SrIr3Zn2 (P6/mmm); ML-DFT-r2SCAN; ΔHf -0.29 eV per atom
orthorhombic ZrSnBeB (#63); ML-DFT-r2SCAN; ΔHf -0.44 eV per atom
V8Cr2Ir (C2/m); ML-DFT-PBEsol; ΔHf -0.22 eV per atom
Ba3BN (Pm-3m); ML-DFT-r2SCAN; ΔHf -0.31 eV per atom
MnZn2Ga4Te14Pd3 (Cmcm); ML-r²SCAN+rVV10; ΔHf -0.37 eV per atom
Zr3Ni7Si4 (C2/m); ML-DFT-r2SCAN; ΔHf -0.76 eV per atom
monoclinic KLaSi (#11); ML-DFT-r2SCAN; ΔHf -0.37 eV per atom
MnRhO3 (P63/mmc); ML-r²SCAN+U; ΔHf -1.44 eV per atom
monoclinic Pa2ZnFe7B8O26 (#4); ML-r²SCAN+U; ΔHf -2.45 eV per atom
Ba5In3 (P4/mmm); ML-r²SCAN+rVV10; ΔHf -0.43 eV per atom
La3Fe4OsPd15Pt (Cm); ML-DFT-r2SCAN; ΔHf -0.39 eV per atom
triclinic Zr2Ga3Cu2Ni2Sn3 (#2); ML-DFT-r2SCAN; ΔHf -0.34 eV per atom
orthorhombic hafnium(IV) iodide (#36); ML-r²SCAN+rVV10; ΔHf -1.02 eV per atom
hexagonal Tm2Mn12P7 (#174); ML-DFT-r2SCAN; ΔHf -0.75 eV per atom
orthorhombic dicesium molybdate (#63); ML-DFT-r2SCAN; ΔHf -2.28 eV per atom
La2RhIrIn4 (Amm2); ML-DFT-r2SCAN; ΔHf -0.72 eV per atom
monoclinic NbOIBrCl (#5); ML-r²SCAN+rVV10; ΔHf -1.61 eV per atom
hexagonal Y3IrGa3SnGe (#174); ML-DFT-r2SCAN; ΔHf -0.84 eV per atom
tetragonal Ca2Au7In (#115); ML-DFT-r2SCAN; ΔHf -0.50 eV per atom
orthorhombic Cu2TiO3 (#44); ML-DFT-r2SCAN; ΔHf -1.77 eV per atom
monoclinic Hf3AlV3AgGe (#12); ML-DFT-r2SCAN; ΔHf -0.29 eV per atom
KP2 (Pnma); ML-r²SCAN+rVV10; ΔHf -0.47 eV per atom
tetragonal Zr2Te (#129); ML-r²SCAN+D3; ΔHf -0.69 eV per atom
hexagonal SrPr6Ta2Ru2Cl12O12 (#176); ML-DFT-r2SCAN; ΔHf -2.87 eV per atom